formula & method & remark & energy of formation from the elements [eV per atom] \\
\hline
amorphous C:H (50 at.% C and 50 at.% H, 2.789 g/cc) & ML-r2SCAN+rVV10 & a learned potential made the glass & 0.2 \\
amorphous Al61B35La4 oxide & ML-r2SCAN+rVV10 & a learned potential made the glass & -3.0 \\
amorphous CoFeTa (atomic ratio Co:Fe:Ta = 47:34:19) & ML-r²SCAN & a learned potential made the glass & 0.1 \\
amorphous CaCoZr (atomic ratio Ca:Co:Zr = 67:17:16) & ML-r²SCAN & a learned potential made the glass & 0.1 \\